Surrogate-model predictions

We ran surrogate HSE06 on Zn migration by the interstitial mechanism in SiC (space group F-43m) (3C, charge 0) and found that its migration barrier is 1.65 eV.